Estimated by a model fitted to DFT

crystal & case & method & remark & +1/0 charge-state transition energy above the VBM [eV] \\
\hline
polar orthorhombic HfO2 & O_Hf-Sn_Hf pair & surrogate HSE06 & shallow levels aren't counted & 1.4 \\